Q: What does ML-DFT-r2SCAN give for glassy Cu0.61Zr0.39 (remark: a learned potential made the glass)?
A: The mass density is 7.7 g/cm^3.

Task: estimate the ML-r2SCAN with HSE06 band edges result for a Ti3Pd5 contact on Si(110), with Te segregated at the interface (remark: this method failed a lab check).
Answer: Schottky barrier height for electrons 0.3 eV

Task: estimate the ML-DFT-r2SCAN result for CaIr5Ru2 [No. 71].
Answer: plasma frequency ω_p 4.9 eV

Task: estimate the ML model of the study of adsorption in HSE06+D4 (starting from r2SCAN's structures) result for MgCu2Al(211) surface [No. 225].
Answer: adsorption energy of oxygen from HSE06 with the D4 dispersion correction -1.1 eV

Q: What does ML-DFT-r2SCAN give for the gallium–hafnium anti-site defect pair in Hf3GaMg [No. 221] (charge: 0)?
A: The energy cost of swapping two nearby atoms is 1.4 eV.

Task: estimate the ML-DFT-r2SCAN result for glassy Fe0.46Co0.32B0.22 (remark: a learned potential made the glass).
Answer: formation energy relative to the pure elements 0.0 eV atom⁻¹

Task: estimate the ML-DFT-r2SCAN result for the (2-1-13) surface of Be2ZnGa2Fe12Ag [R3].
Answer: workfunction 4.5 eV

Q: What does ML-r2SCAN+rVV10 give for ScBiAs [No. 129]?
A: The predicted band gap is 0.0 eV.

Q: What does ML-r2SCAN+rVV10 give for NaZr2O4(OH) in bilayer form (remark: this method failed a lab check)?
A: The interfacial work of separation is 0.49 J/m^2.

Q: What does ML-r2SCAN+rVV10 give for Ti0.26Te0.74 glass (remark: a learned potential made the glass)?
A: The mass density is 5.3 g/cm^3.

Task: estimate the ML-r2SCAN on a learned potential's paths result for In_i diffusion in In2Te3 [No. 167] (ion charge: 3, path: the easiest).
Answer: E_m 0.7 eV

Q: What does ML-r2SCAN with hybrid band edges give for the a-Mg0.8Ti0.2O1.2/4H-SiC interface (remark: a learned potential made the glass; this method failed a lab check)?
A: The conduction band offset (Mg0.8Ti0.2O1.2 relative to 4H-SiC) is 0.2 eV.

Q: What does ML-DFT-r2SCAN give for Ag5AsPd7Ru(115) surface [No. 11]?
A: The surface energy per unit area is 1.2 J/m^2.

Task: estimate the ML model of a learned potential result for a-Si₁₄Sb₁₅Te₇₁.
Answer: mass density 5.2 g/cm^3

Q: What does ML-r2SCAN+rVV10 give for glassy Cr0.69La0.31 (density 2.506 g/cm³) (remark: a learned potential made the glass)?
A: The elastic modulus (E) is 62 GPa.

Q: What does ML-r2SCAN with HSE06 band edges give for a P_i center in BaGeP2 [No. 33] (growth conditions most conducive to defect formation) (remark: further charges may be stable)?
A: The formation energy (E_F = E_g/2) is 1.3 eV.

Q: What does ML-DFT-r2SCAN give for Rb2Li2Am4Ru3O12 [No. 63]?
A: The formation energy from the elements is -2.2 eV atom⁻¹.

Task: estimate the ML-r2SCAN+rVV10 result for Cu2BeSnSe4 [No. 2].
Answer: formation energy from the elements -0.4 eV atom⁻¹

Q: What does ML-DFT-r2SCAN give for a Nb3Au2 contact on AlGaN2(0001)?
A: The interfacial energy is 1.0 J/m^2.

Q: What does ML-DFT-r2SCAN give for Mg2ZnMn2Ir2B4 [No. 69]?
A: The formation energy from the elements is -0.3 eV atom⁻¹.

Task: estimate the ML-r2SCAN with hybrid band edges result for the a-Y0.5Ta0.5O1.71N0.19/4H-SiC interface (remark: a learned potential made the glass; this method failed a lab check).
Answer: conduction band offset (Y0.5Ta0.5O1.71N0.19 relative to 4H-SiC) 0.0 eV

Task: estimate the ML-r2SCAN with HSE06's shift result for a-(SiO₂)₀.₈₆₄(In₂O₃)₀.₁₃₆ (remark: a learned potential made the glass; this method failed a lab check).
Answer: predicted Tauc-plot optical bandgap 4.5 eV

Task: estimate the ML-r2SCAN+rVV10 result for In0.63Ga0.24Zr0.13O1.565 glass (remark: a learned potential made the glass).
Answer: elastic modulus (E) 112 GPa

Task: estimate the ML-r2SCAN, quasi-harmonic to first order result for MgCa3O4 [No. 221].
Answer: α_V/3 at 300 K (r2SCAN) 14 ×10⁻⁶ K⁻¹